Estimated by a model fitted to DFT

formula  method  work of separation [J/m²]
Cmcm Hf3AlN(021) on I4/mcm Nb5Si3(100)  ML-r²SCAN+rVV10  3.95